Machine-learning estimates, not calculations

compound; functional; remark; work of separation W_sep [J/m²]
Ir (111) on top of Al-ended Ti₂AlN (0001); ML-predicted r2SCAN+rVV10; this method has passed no lab check, and failed one on pairs that react; 4.8
Sn(100) on CaSnO3(001) (orthorhombic perovskite structure); ML-predicted r2SCAN+rVV10; this method failed a lab check: a work of adhesion's change between two substrates; 1
MoO₃ (100) on a MgGeAs₂ (001) substrate; ML-predicted r2SCAN+rVV10; -; 1
BeF₂ (01-11) on a BP (110) substrate; ML-predicted r2SCAN+rVV10; -; 0.6
HoRh (110) on an AlTaO₄ (010) substrate; ML-predicted r2SCAN+rVV10; this method failed a lab check: work of separation; 2
TiSi₂ (010) (Cmcm) on a LaRh (111) substrate; ML-predicted r2SCAN+rVV10; -; 2.8
Rb₂Se (110) on an AlInP₂ (100) [zincblende (110)] substrate; ML-predicted r2SCAN+rVV10; -; 0.8
Cr₅B₃ (101) on a ScGe₂ (010) substrate; ML-predicted r2SCAN+rVV10; -; 4.4
P4/mmm TiAl(001) on Fd-3m LaNi2(111); ML-predicted r2SCAN+rVV10; -; 2.7
Os (0001) on a CaTi₂O₄ (001) substrate; ML-predicted r2SCAN+rVV10; -; 2.8
Na₂S (111) on a GeSe (100) substrate; ML-predicted r2SCAN+rVV10; -; 0.3
NbAs (001) on a ScB₂ (0001) substrate; ML-predicted r2SCAN+rVV10; -; 5.2
VRh₃ (100) on a Cu₃Au (100) substrate; ML-predicted r2SCAN+rVV10; -; 5.1
Fe₃Si (100) on an Au (110) substrate; ML-predicted r2SCAN+rVV10; -; 3.8
Mg(0001) on B-ended TaB2(0001) (aluminium diboride structure); ML-predicted r2SCAN+rVV10; this method has passed no lab check, and failed one on pairs that react; 2.7
Cu₂HgSiTe₄ (001) on a ZrCoBi (100) substrate; ML-predicted r2SCAN+rVV10; -; 1.8